Machine-learning estimates, not calculations

ML-HSE06 predicts that a Te_O substitution paired with substitutional Ti on the Al sublattice in α-Al2O3 has a binding energy (positive if they attract) (Te_O(0) + Ti_Al(0) → Te_O–Ti_Al(0)) of 0.47 eV.
ML-predicted HSE06 gives substitutional S on the As sublattice next to an As atom at an interstitial site in zinc-blende GaAs in F-43m a binding energy (positive if they attract) (S_As(+1) + As_i(-1) → S_As–As_i(0)) of 1.02 eV.
ML-HSE06 gives yttrium substituting for hafnium next to substitutional zinc on the hafnium sublattice in HfZrO4 in Pc (an ordered alloy) an energy released by the reaction Y_Hf(-1) + Zn_Hf(-2) → Y_Hf–Zn_Hf(-3) of -0.2 eV.
ML-predicted HSE06 predicts that the Si vacancy in the first coordination shell of substitutional Cr on the Si site in diamond cubic Si in Fd-3m has a pair binding energy at total charge +1 of 1.83 eV.
ML-predicted HSE06 predicts that a complex of a Zr atom occupying a Ga site and a H interstitial in hexagonal GaN has a binding energy (positive if they attract) (Fermi level at the valence band's top) of -0.24 eV.
estimated HSE06 gives P on the O site beside P on the O site in α-quartz SiO2 a binding energy when E_F lies at the conduction band's bottom of 0 eV.
ML-HSE06 gives one Al atom in place of a host Si atom with the Ge_Si substitutional defect as its nearest neighbour in 3C-SiC in F-43m a binding energy (positive if they attract) (between neutral defects) of -0.05 eV.
ML-estimated HSE06 gives the nearest-neighbour configuration of O at an interstitial site and the Li_i defect in alpha-Ge a binding energy (positive if they attract) (between neutral defects) of 0.38 eV.
estimated HSE06 predicts that Mn on In's site next to Ti on In's site in bixbyite In2O3 has an association energy for Mn_In(0) + Ti_In(+1) → Mn_In–Ti_In(+1) of 0.11 eV.
ML-estimated HSE06 gives substitutional lithium on the hafnium sublattice paired with lutetium replacing a hafnium atom in monoclinic HfO2 an energy released by the reaction Li_Hf(+1) + Lu_Hf(+1) → Li_Hf–Lu_Hf(+2) of 0.83 eV.